None of the values below was calculated or measured; each is a machine-learned estimate of what the named method would yield. Some random noise has been added.

ML-predicted HSE06 | a Mn_B-Bᵢ pair in c-BN | binding energy for neutral pair from neutral constituents (energy released on pairing) | 1.02 eV
System: Sn(100) bonded to ε-TaN-structured TaN(10-11) with Cr at a dose of 9.0e14 cm^-2 in between (remark: not checked against measurements); functional: ML-predicted r²SCAN; relaxed work of separation (impurity left on the energetically preferred surface): 2.7 J/m^2.
When Pd(001) on MgO(110) with H impurities at 4.0e14 cm⁻² trapped beneath the film (remark: this method failed a lab check: a work of adhesion's change between two substrates) is treated with ML-predicted r2SCAN+rVV10, the work of separation (relaxed separated slabs minus the joined interface, per unit area, with the impurity on its preferred side) is 1.9 J/m^2.
For a system consisting of a substitutional Be atom at the interface between amorphous Sc₀.₉Al₀.₁O₁.₅ and Si(100) (remark: an idealized interface; a learned potential made the glass), the ML-predicted r²SCAN dopant segregation energy (best interface site relative to the semiconductor interior, negative if the interface is preferred) is -0.4 eV.
As for Pd(111) deposited over N at an areal density of 2.2 nm^-2 on SrSnO₃(001) (remark: not checked against measurements), the interfacial work of separation (both surfaces relaxed, impurity retained by the one that binds it more strongly) with ML-predicted r²SCAN comes out at 1.05 J/m^2.
Property: neutral binding energy (referenced to the two isolated neutral defects, positive if pairing is favoured); system: substitutional Se on the S site and the Hf adatom side by side in ML WS₂; ML-predicted HSE06 value: -0.78 eV.
The ML-predicted r2SCAN+rVV10 number for the relaxed separation work of a layer of NiAl(110) on a substrate of CoSi₂(111) with 5.1e14 O atoms per square centimetre sandwiched between them (remark: this method has passed no lab check, and failed one on pairs that react) is about 2.0 J/m^2.
Within the ML-predicted HSE06 approximation, the pairing energy (> 0 is attractive) for neutral defects for F on Ge's site next to interstitial Pd in zinc-blende SiGe (F-43m, an ordered alloy) takes the value 2.9 eV.
According to ML-predicted r²SCAN, the work of separation (relaxed, with the impurity staying on whichever surface gives the lower energy) for the Nb(110)/corundum-structured Al₂O₃(11-20) junction incorporating 8.4 O atoms per square nanometre (remark: not checked against measurements) equals 2.13 J/m^2.
The short answer is that the ML-predicted r²SCAN best-site segregation energy for Al at a site normally held by Si at the buried interface of Fe₃Si-covered Si(111) (remark: an idealized interface) is about -1.84 eV.
The ML-predicted r²SCAN functional places the segregation energy (negative when the best interface site is more stable than a site inside the semiconductor) for As on a host lattice site at the interface of Ge(111) with an overlayer of Zr₅Ge₃ (remark: an idealized interface) at -1.62 eV.
Using ML-predicted r2SCAN+rVV10, we find that the separation energy per unit area (after relaxation, impurity kept on the side that minimizes the energy) for an interface holding 4.0e14 atoms/cm² of B between Sn(100) and β-silicon nitride-structured Si₃N₄(0001) (remark: this method failed its lab check) is 0.69 J/m^2.
